Compound  Theory  Remark  ΔVth [V]
stack with a mixed oxide of niobium (50%) and promethium (50%) between amorphous SiO₂ and amorphous HfO₂  ML-DFT (r2SCAN)  a learned potential made the glass; this method failed a lab check; the HfO2 is largely crystalline  -0.288
stack with a mixed oxide of gallium (75%) and sodium (25%) between amorphous SiO₂ and amorphous HfO₂  ML-DFT (r2SCAN)  a learned potential made the glass; this method failed a lab check; the HfO2 is largely crystalline  -0.476
amorphous SiO₂/HfO₂ interface with 3.6×10¹⁴ beryllium atoms per cm² added as an oxide layer  ML-DFT (r2SCAN)  a learned potential made the glass; this method failed a lab check; the HfO2 is largely crystalline  0.054
amorphous SiO2/HfO2 with an oxide layer of 75% Nd and 25% Te  ML-DFT (r2SCAN)  a learned potential made the glass; this method failed a lab check; the HfO2 is largely crystalline  -0.552
stack with a mixed oxide of lanthanum (50%) and niobium (50%) between amorphous SiO₂ and amorphous HfO₂  ML-DFT (r2SCAN)  a learned potential made the glass; this method failed a lab check; the HfO2 is largely crystalline  -0.374
stack with a mixed oxide of holmium (75%) and aluminum (25%) between amorphous SiO₂ and amorphous HfO₂  ML-DFT (r2SCAN)  a learned potential made the glass; this method failed a lab check; the HfO2 is largely crystalline  -0.263
amorphous SiO2/HfO2 with an oxide layer of 50% Al and 50% Yb  ML-DFT (r2SCAN)  a learned potential made the glass; this method failed a lab check; the HfO2 is largely crystalline  -0.084
stack with a mixed oxide of aluminum (50%) and thulium (50%) between amorphous SiO₂ and amorphous HfO₂  ML-DFT (r2SCAN)  a learned potential made the glass; this method failed a lab check; the HfO2 is largely crystalline  -0.090
stack with a mixed oxide of titanium (75%) and boron (25%) between amorphous SiO₂ and amorphous HfO₂  ML-DFT (r2SCAN)  a learned potential made the glass; this method failed a lab check; the HfO2 is largely crystalline  -0.097
stack with a mixed oxide of phosphorus (50%) and yttrium (50%) between amorphous SiO₂ and amorphous HfO₂  ML-DFT (r2SCAN)  a learned potential made the glass; this method failed a lab check; the HfO2 is largely crystalline  -0.332
stack with U oxide between amorphous SiO₂ and amorphous HfO₂  ML-DFT (r2SCAN)  a learned potential made the glass; this method failed a lab check; the HfO2 is largely crystalline  -0.257
amorphous SiO2/HfO2 with an oxide layer of 50% Sm and 50% Sr  ML-DFT (r2SCAN)  a learned potential made the glass; this method failed a lab check; the HfO2 is largely crystalline  -0.892
stack with a mixed oxide of promethium (75%) and yttrium (25%) between amorphous SiO₂ and amorphous HfO₂  ML-DFT (r2SCAN)  a learned potential made the glass; this method failed a lab check; the HfO2 is largely crystalline  -0.521
stack with a mixed oxide of scandium (75%) and magnesium (25%) between amorphous SiO₂ and amorphous HfO₂  ML-DFT (r2SCAN)  a learned potential made the glass; this method failed a lab check; the HfO2 is largely crystalline  -0.185
stack with a mixed oxide of technetium (75%) and tantalum (25%) between amorphous SiO₂ and amorphous HfO₂  ML-DFT (r2SCAN)  a learned potential made the glass; this method failed a lab check; the HfO2 is largely crystalline  -0.197
stack with a mixed oxide of gadolinium (75%) and strontium (25%) between amorphous SiO₂ and amorphous HfO₂  ML-DFT (r2SCAN)  a learned potential made the glass; this method failed a lab check; the HfO2 is largely crystalline  -0.671
stack with a mixed oxide of gadolinium (50%) and dysprosium (50%) between amorphous SiO₂ and amorphous HfO₂  ML-DFT (r2SCAN)  a learned potential made the glass; this method failed a lab check; the HfO2 is largely crystalline  -0.414
stack with a mixed oxide of europium (50%) and strontium (50%) between amorphous SiO₂ and amorphous HfO₂  ML-DFT (r2SCAN)  a learned potential made the glass; this method failed a lab check; the HfO2 is largely crystalline  -0.844
stack with a mixed oxide of terbium (75%) and uranium (25%) between amorphous SiO₂ and amorphous HfO₂  ML-DFT (r2SCAN)  a learned potential made the glass; this method failed a lab check; the HfO2 is largely crystalline  -0.281
stack with a mixed oxide of phosphorus (75%) and lutetium (25%) between amorphous SiO₂ and amorphous HfO₂  ML-DFT (r2SCAN)  a learned potential made the glass; this method failed a lab check; the HfO2 is largely crystalline  -0.378
stack with a mixed oxide of phosphorus (75%) and lead (25%) between amorphous SiO₂ and amorphous HfO₂  ML-DFT (r2SCAN)  a learned potential made the glass; this method failed a lab check; the HfO2 is largely crystalline  -0.700
stack with a mixed oxide of phosphorus (50%) and gallium (50%) between amorphous SiO₂ and amorphous HfO₂  ML-DFT (r2SCAN)  a learned potential made the glass; this method failed a lab check; the HfO2 is largely crystalline  -0.167
amorphous SiO2/HfO2 with an oxide layer of 75% Ga and 25% P  ML-DFT (r2SCAN)  a learned potential made the glass; this method failed a lab check; the HfO2 is largely crystalline  -0.002